Properties predicted by machine learning for materials that may not exist (not first-principles results):

| Compound | Symmetry | Case | Functional | Defect formation enthalpy ΔHf [eV] |
|---|---|---|---|---|
| Bi3 Sb1 Te6 | R3m | neutral bismuth-site vacancy, bismuth chemical potential at its upper limit | ML-r2SCAN+rVV10 | 1.75 |
| Ca1 Hf1 Lu2 Se6 | C2 | neutral selenium-site vacancy, selenium chemical potential at its upper limit | ML-DFT (r2SCAN) | 4.51 |
| Al2 Ba1 Pd2 | I4/mmm | neutral barium-site vacancy, barium chemical potential at its upper limit | ML-DFT (r2SCAN) | 3.01 |
| Ca2Mg13Mo3Ir5 | Fmmm | neutral Mg vacancy, Mg-rich | ML-DFT (r2SCAN) | 1.27 |